At the ML-r²SCAN with HSE06 band edges level, Zr2Rh on AlGaN2(0001) (remark: this method failed a lab check) shows a Schottky barrier to the conduction band of 1.05 eV. At the ML-r²SCAN with HSE06 band edges level, YIr/β-Ga2O3(-201) (remark: this method failed a lab check) shows a Schottky barrier to the conduction band of -0.19 eV. At the ML-r²SCAN with HSE06 band edges level, Ti3Pd5 on InAlAs2(110) (remark: this method failed a lab check) shows a Schottky barrier to the conduction band of 0.47 eV. At the ML-r²SCAN with HSE06 band edges level, PdSn3 on InAs(001) (remark: this method failed a lab check) shows a Schottky barrier to the conduction band of -0.37 eV. According to ML-r²SCAN with HSE06 band edges, Re3B/AlGaN2(10-10) (remark: this method failed a lab check) has a Schottky barrier to the conduction band of 1.70 eV. According to ML-r²SCAN with HSE06 band edges, Ti2In5 on AlGaN2(0001) (remark: this method failed a lab check) has a Schottky barrier to the conduction band of 1.40 eV. According to ML-r²SCAN with HSE06 band edges, Ni3Sn4/AlSb(110) (remark: this method failed a lab check) has a Schottky barrier to the conduction band of 0.98 eV. According to ML-r²SCAN with HSE06 band edges, Y5Sn3/β-Ga2O3(100) (remark: this method failed a lab check) has a Schottky barrier to the conduction band of 0.09 eV. According to ML-r²SCAN with HSE06 band edges, LaTe/GaN(0001) (remark: this method failed a lab check) has a Schottky barrier to the conduction band of 0.13 eV. According to ML-r²SCAN with HSE06 band edges, Cr3Ga/SiGe(001) (remark: this method failed a lab check) has a Schottky barrier to the conduction band of 0.65 eV. At the ML-r²SCAN with HSE06 band edges level, IrGa/AlGaN2(0001) (remark: this method failed a lab check) shows a Schottky barrier to the conduction band of 1.74 eV. According to ML-r²SCAN with HSE06 band edges, VRh/Si(111), with segregated Ag (remark: this method failed a lab check) has a Schottky barrier to the conduction band of 0.56 eV. At the ML-r²SCAN with HSE06 band edges level, WRh3 on Ge(001) (remark: this method failed a lab check) shows a Schottky barrier to the conduction band of 0.62 eV. At the ML-r²SCAN with HSE06 band edges level, AuGa/SiGe(001) (remark: this method failed a lab check) shows a Schottky barrier to the conduction band of 0.82 eV. According to ML-r²SCAN with HSE06 band edges, Ti5Sn3/Si(001), with segregated In (remark: this method failed a lab check) has a Schottky barrier to the conduction band of 0.36 eV. At the ML-r²SCAN with HSE06 band edges level, WNi4/Si(001) (remark: this method failed a lab check) shows a Schottky barrier to the conduction band of 0.55 eV. At the ML-r²SCAN with HSE06 band edges level, VGe2 on 4H-SiC(000-1) (remark: this method failed a lab check) shows a Schottky barrier to the conduction band of 1.85 eV. At the ML-r²SCAN with HSE06 band edges level, Ni2P/Si(001), with segregated Ir (remark: this method failed a lab check) shows a Schottky barrier to the conduction band of 0.59 eV. According to ML-r²SCAN with HSE06 band edges, ErGa2 on β-Ga2O3(001) (remark: this method failed a lab check; 4f levels left out) has a Schottky barrier to the conduction band of -0.09 eV. At the ML-r²SCAN with HSE06 band edges level, ScSn2/Ga2AsP(001) (remark: this method failed a lab check) shows a Schottky barrier to the conduction band of 0.72 eV. At the ML-r²SCAN with HSE06 band edges level, Ni3Ge/c-BN(001) (remark: this method failed a lab check) shows a Schottky barrier to the conduction band of 3.47 eV. At the ML-r²SCAN with HSE06 band edges level, TaRu/Si(110), with segregated Sc (remark: this method failed a lab check) shows a Schottky barrier to the conduction band of 0.47 eV. According to ML-r²SCAN with HSE06 band edges, Ni3Si on GaN(000-1) (remark: this method failed a lab check) has a Schottky barrier to the conduction band of 0.70 eV. According to ML-r²SCAN with HSE06 band edges, Zr5Ge3 on BP(110) (remark: this method failed a lab check) has a Schottky barrier to the conduction band of 1.22 eV. According to ML-r²SCAN with HSE06 band edges, Y3Si on ZnO(0001) (remark: this method failed a lab check) has a Schottky barrier to the conduction band of -0.13 eV. At the ML-r²SCAN with HSE06 band edges level, Zr2Ni on AlGaSb2(110) (remark: this method failed a lab check) shows a Schottky barrier to the conduction band of 0.34 eV. At the ML-r²SCAN with HSE06 band edges level, TiTe/CdTe(001) (remark: this method failed a lab check) shows a Schottky barrier to the conduction band of 0.37 eV. According to ML-r²SCAN with HSE06 band edges, Nb/SiGe(001) (remark: this method failed a lab check) has a Schottky barrier to the conduction band of 0.54 eV. At the ML-r²SCAN with HSE06 band edges level, TiCo2Ga on AlP(001) (remark: this method failed a lab check) shows a Schottky barrier to the conduction band of 0.55 eV. According to ML-r²SCAN with HSE06 band edges, Mg2La/AlN(10-10) (remark: this method failed a lab check) has a Schottky barrier to the conduction band of 2.48 eV. At the ML-r²SCAN with HSE06 band edges level, PdPb2 on Ge(110) (remark: this method failed a lab check) shows a Schottky barrier to the conduction band of 0.64 eV. At the ML-r²SCAN with HSE06 band edges level, V3Sb/3C-SiC(001) (remark: this method failed a lab check) shows a Schottky barrier to the conduction band of 0.32 eV.